Rough figures, taken from calculations and perturbed at random.

Density functional theory with approximate PBE0 puts the transition level ε(+/-) measured from the VBM for the H-Ge pair (Hᵢ–Ge_Si) in alpha-quartz silicon(IV) oxide (P3₂21) at about 5.06 eV.
Checked the approximate HSE06 transition level ε(2+/+) measured from the VBM for the S-C pair (S_O–C_Si) in low quartz (silicon(IV) oxide) (remark: C_Si–S_O can rearrange into a lower defect; the host may rearrange around C_Si–S_O(+2)) and got about 1.4 eV.
The approximate PBE0 prediction for the transition level ε(+/0) measured from the VBM of the Zn-Be pair (Zn_Al–Be_Al) in wurtzite aluminium nitride (P6₃mc) is 0.33 eV.
The approximate HSE06 transition level ε(+/0) measured from the VBM for the Y-O pair (Y_Ca–O_F) in fluorite calcium difluoride is 2.8 eV.
Approximate PBE0 predicts the transition level ε(-/3-) measured from the VBM for a Ge-on-La substitution in hexagonal lanthanum(III) oxide (P3̄m1) to be 4.77 eV.
For reference, the approximate HSE06 transition level ε(3-/4-) measured from the VBM for a Ge vacancy in rutile germanium oxide (remark: v_Ge(-4) may not be converged; v_Ge can rearrange into a lower defect) is about 2.5 eV.
Entry for the Ta-In pair (Ta_Hf–In_Hf) in baddeleyite-type hafnium dioxide: approximate HSE06 transition level ε(+/0) measured from the VBM = 0.72 eV.
Note on Li on Zn's site next to interstitial H in InGaZnO4 (P2/m, an ordered alloy): transition level ε(+/0) measured from the VBM with approximate PBE0 is about 0.35 eV.
At the approximate r²SCAN level, the transition level ε(0/-) measured from the VBM for N on P's site next to a vacancy of Ga in zinc-blende GaP (F-43m) (remark: N_P–v_Ga can rearrange into a lower defect) is about 0.2 eV.
With exchange and correlation described by approximate r²SCAN, the transition level ε(2+/+) measured from the VBM for the vacancy-Al pair (V_Sc–Al_Sc) in cubic scandium(III) oxide (Ia3̄) (remark: the host may rearrange around Al_Sc–v_Sc(+2); the host may rearrange around Al_Sc–v_Sc(+1)) is -0.31 eV.
In this work, the transition level ε(0/-) measured from the VBM for Ba on Hf's site next to Sn on Hf's site in monoclinic HfO2 (P21/c) (remark: the host may rearrange around Ba_Hf–Sn_Hf(0)) at the approximate PBE0 level is about 2.47 eV.
In the case of the N-Mg pair (N_O–Mg_In) in bixbyite indium sesquioxide (remark: at or just beyond a band edge in HSE06), the transition level ε(-/2-) measured from the VBM from approximate PBE0 is about 2.58 eV.
Method: approximate r²SCAN; property: transition level ε(3+/2+) measured from the VBM; structure: C on O's site next to In on Hf's site in monoclinic HfO2 (P21/c) (remark: the host may rearrange around C_O–In_Hf(+2)); value: about 1.9 eV.
The approximate HSE06 number for the transition level ε(2+/+) measured from the VBM of the vacancy-N pair (V_C–N_C) in 3C-carborundum (F4̄3m) is 1.3 eV.
Note that the approximate r²SCAN transition level ε(3+/+) measured from the VBM for the H-O pair (Hᵢ–O_C) in 3C-carborundum is 0.19 eV.
The approximate HSE06 value of the transition level ε(+/0) measured from the VBM for the B-B pair (B_Si–B_Si) in sinoite (disilicon dinitride oxide) (remark: the host may rearrange around B_Si–B_Si(+1); the host may rearrange around B_Si–B_Si(0)) is about 1.56 eV.
